Formula; Space group; Case; Theory; Remark; Result
Ba₂Sr₃GaAl₅; P6̄m2, #187; -; ML-DFT-r2SCAN; -; formation enthalpy -0.31 eV/atom
Zr₃Sr; P3̄1c, #163; -; ML-DFT-r2SCAN; -; αV/3 at room temperature 10.3 ppm/°C
YIn₃Te₆; P2₁, #4; Ti atom occupying an Y lattice site, in the growth that favours it most; ML-r2SCAN+rVV10 with HSE06 band edges; further charges may be stable; energy of defect formation with the Fermi level at the gap centre 0.82 eV
Pb(111) on ZrSi(111) (FeB structure); -; -; ML-r2SCAN+rVV10; this method failed a lab check; work of interfacial separation per unit area 1.36 J m⁻²
Cs₃CaCu₃RuF₁₄; P2₁, #4; -; ML-DFT-r2SCAN; -; CBM effective mass 10.9 m_0
fcc aluminum(110)/cubic strontium titanate (100); -; -; ML-r2SCAN+rVV10; this method failed a lab check; interface separation energy 1.61 J m⁻²
amorphous Si₀.₉₇K₀.₀₃O₁.₁₆₈N₀.₅₂₅; -; -; ML-r2SCAN with HSE06's shift; "a learned potential made the glass; this method failed a lab check"; estimated optical band gap Eg from the Tauc plot 5.43 eV
yttrium dodecaboride/α-Ga₂O₃(0001) stack; -; -; ML-r2SCAN with HSE06 band edges; this method failed a lab check; n-SBH 0.29 eV
(0001)-oriented ScAgSi surface; P6̄m2, #187; -; ML-r2SCAN+rVV10; -; γ_surf 1.67 J m⁻²
ScPtIn; F-43m; (100) surface; ML-DFT-r2SCAN; -; WF 3.93 eV
β-wolfram; -; V in dilute solid solution; ML-DFT-r2SCAN; -; heat of solution with respect to the pure elemental solute -0.16 eV
(0001)-oriented Sb₄AsBrNF surface; P3̄m1, #164; -; ML-DFT-r2SCAN; -; DFT-r2SCAN adsorption energy of atomic oxygen 1.91 eV
SrCaZn₂As₃; C2/m, #12; Ag in an interstitial position; an ML model of the study of a defect (r2SCAN, against HSE06's band edges); further charges may be stable; E_f(defect) at EF = (EV + EC)/2 for the most favorable chemical potentials 1.35 eV
GaSb₀.₂₅As₀.₇₅/In₀.₃₁₂₅Al₀.₆₈₇₅As₀.₈₇₅P₀.₁₂₅ on GaAs(001); -; -; ML-HSE06 + SOC; this method failed a lab check; VBO (GaAs₀.₇₅Sb₀.₂₅ − In₀.₃₁₂₅Al₀.₆₈₇₅As₀.₈₇₅P₀.₁₂₅) 0.70 eV
Ag3Zr on amorphous SiO2; -; -; ML-DFT-r2SCAN; "a learned potential made the glass; this method failed a lab check"; EWF 3.89 eV
amorphous Al₁₆Te₆₁Se₂₃ (at.%); -; -; ML-r2SCAN with HSE06's shift; "a learned potential made the glass; this method failed a lab check"; estimated optical band gap Eg from the Tauc plot 0.71 eV
Cs₃Al₂F₉; P6₃/mmc, #194; -; ML-DFT-r2SCAN; -; G 11.9 GPa
(221)-oriented Pt₃OsSi₈ surface; Pm3̄m, #221; -; ML-RPBE; -; energy of hydrogen adsorption with the revised Perdew–Burke–Ernzerhof (RPBE) functional -0.32 eV
amorphous Y₀.₄₄Si₀.₃₈Al₀.₁₈O₁.₁₂₇N₀.₃₇₆; -; -; an ML model of a learned potential; -; density 3.99 g/cc
Ni3V2O8; R-3m; temperature: 300; ML-DFT-r2SCAN; -; direction-averaged phonon thermal conductivity of the isotopically pure crystal at room temperature from the Boltzmann transport equation with r2SCAN 12.4 W m⁻¹ K⁻¹
(010)-oriented SrInSn₄ surface; Cmmm, #65; -; ML-DFT-r2SCAN; -; WF 3.87 eV
SrZn₃In₉; C2/m, #12; -; ML-r2SCAN+rVV10; -; G 9.6 GPa
ZnSnAsP; I212121; (011) surface, from the bulk band edges; ML-DFT-HSE06; -; valence band maximum below the vacuum level 4.92 eV
double-layer MnAs₂Te₄; -; -; ML-r2SCAN+rVV10; this method failed a lab check; separation work 0.332 J m⁻²
PbSbO₂I; Cmcm, #63; -; ML-DFT-r2SCAN; -; compression modulus 43.8 GPa
amorphous Ge₃₈Te₁₄S₄₈ (at.%); -; -; ML-r2SCAN with HSE06's shift; "a learned potential made the glass; this method failed a lab check"; estimated optical band gap Eg from the Tauc plot 1.24 eV
amorphous Ta₃₃Si₄₇Te₂₀ (at.%); -; -; ML-r2SCAN+rVV10; a learned potential made the glass; ΔEf -0.06 eV/atom
Amm2 BaTiO3(010) on F-43m AgI(110); -; -; ML-r2SCAN+rVV10 with HSE06 band edges; -; VBO (BaTiO₃ − AgI) -1.53 eV
Zn2SnTe4; P-42m; -; ML-r2SCAN+rVV10; -; estimated band gap 0.14 eV
CsS₂AtO₈; C2/m, #12; O vacancy migration, ion charge: -2, path: the easiest; ML-HSE06 on a learned potential's paths; -; migration energy barrier 0.59 eV
amorphous Ga₁₃As₃Sb₁₂Se₄₃S₂₉ (at.%); -; -; ML-r2SCAN+D3; a learned potential made the glass; estimated bandgap without tail states 1.31 eV
cubic calcium difluoride; -; -; ML-DFT-r2SCAN; without LO-TO splitting; highest optical phonon frequency at Γ 329 cm-1